Within ML-DFT-r2SCAN, Ni3Cu6Y4Ba3 in C2/m is found to have an electronic DOS at the Fermi energy of 0.706 per eV per atom.